| Compound | Space group | Method | E_f [eV/atom] |
|---|---|---|---|
| BaCaHgCl4F17 | P1 | ML-r2SCAN+rVV10 | -1.69 |
| orthorhombic GeAl | Pbam | ML-DFT (r2SCAN) | 0.04 |
| rhombohedral BGaO2 | R-3m | ML-optB86b-vdW | -1.79 |
| orthorhombic MoZr2N4 | Cmcm | ML-DFT (r2SCAN) | -1.33 |
| monoclinic CsK2Rb2Mo2AuS10 | P21/m | ML-r2SCAN+rVV10 | -0.99 |
| hexagonal Sr5Al6 | P-6m2 | ML-DFT (r2SCAN) | -0.23 |
| trigonal Sr3Mo2Al2O3 | P3 | ML-r2SCANh | -1.76 |
| rhombohedral Cu2Si3Sb(PO4)6 | R3 | ML-r2SCAN+U | -2.33 |